Learned estimates of DFT results for materials that may not exist:

ML-r2SCAN+rVV10 with HSE06 band edges run on F-43m SiC(110) on R-3m MgB9N(10-11) finished: valence offset (film less substrate) = -0.55 eV
ML-r²SCAN run on Rb2Se2O7 (space group C2/c, monoclinic) finished: static dielectric constant = 5.74
ML-r2SCAN with HSE06's shift run on amorphous Co57Zr43 oxide (remark: a learned potential made the glass; this method failed a lab check) finished: predicted Tauc gap = 4.08 eV
ML-r²SCAN run on Mg2AuSbN4(010) surface (space group Pc, monoclinic) finished: ionization energy = 4.94 eV
ML-r2SCAN+rVV10 run on bilayer of NiClI2 (remark: this method failed a lab check) finished: work of separation = 0.244 J/m²
ML-r²SCAN run on NaPO2 (space group Imm2, orthorhombic) finished: mean electron effective mass = 1.16 m_e
ML-r2SCAN+rVV10 with HSE06 band edges run on P42/mnm MgF2(110) on Pm-3m BaSnO3(110) finished: valence offset (film less substrate) = -2.90 eV
ML-r²SCAN run on InTi2SiN5 (space group Cm, monoclinic) finished: formation energy = -1.13 eV/atom
ML-r2SCAN+rVV10 with HSE06 band edges run on ZrN(100) (Fm-3m) contact to Bi4S3(01-15) (R-3m) (remark: this method failed a lab check) finished: electron barrier = -0.12 eV
ML-r²SCAN run on Ca2Pt2Sb (space group C2/c) finished: shear modulus = 33.4 GPa
ML-r2SCAN+rVV10 run on P-3m1 Ho2O2Se(0001) on R-3m Ba3Nb2O8(01-12) (remark: this method failed a lab check) finished: work of separation = 1.08 J/m²
ML-r²SCAN run on Cr (space group Im-3m), dilute Si solute finished: heat of solution from its element = -0.51 eV
ML-r2SCAN+rVV10 run on FrW2(NO2)F14(110) surface (space group Pa-3, cubic) finished: ionization energy = 9.46 eV
ML-r²SCAN run on non-crystalline Ga0.96Sr0.04O1.02N0.31 (remark: a learned potential made the glass) finished: formation energy = -1.88 eV/atom
ML-GGA-PBEsol run on SrFe4Mn8 (space group I4/mmm, tetragonal) finished: phonon-limited resistivity at 300 K = 106 μΩ cm
ML-r²SCAN run on HfTiSnO6 (space group P42nm, tetragonal), temperature: 300 finished: mean lattice thermal conductivity with one isotope of each element at 300 K by the Boltzmann equation in r2SCAN = 8.7 W/(m K)